Estimated by a model fitted to DFT

W migration by the vacancy mechanism in Al2O3 in C2/m (θ-phase, on Al's site, paired with a vacancy of Al, charge -2) was studied in estimated hybrid DFT (HSE06), where its migration barrier equals 3.12 eV.
Within surrogate hybrid DFT (HSE06), a complex of the F interstitial and the vanadium interstitial in 4H-SiC (remark: shallow levels aren't counted) is found to have a (+1/+2) level relative to the valence band maximum of 1.02 eV.
A complex of Lu at the Hf position and Ta at the Hf position in polar orthorhombic HfO2 in Pca21 was studied in ML-predicted hybrid DFT (HSE06), where its complex binding energy for Lu(Hf)^{-1} + Ta(Hf)^{0} -> (Lu(Hf)-Ta(Hf))^{-1} (energy released on pairing) equals 0.1 eV.
Within estimated hybrid DFT (HSE06), Al on Zr's site next to Re on Zr's site in monoclinic ZrO2 in P21/c is found to have a complex binding energy for Al(Zr)^{-1} + Re(Zr)^{-1} -> (Al(Zr)-Re(Zr))^{-2} (energy released on pairing) of -0.02 eV.
Within ML-estimated hybrid DFT (HSE06), a complex of Cu at the Ga position and Sc at the Ga position in GaN (remark: shallow levels aren't counted) is found to have a (−2/−1) level relative to the valence band maximum of 1.73 eV.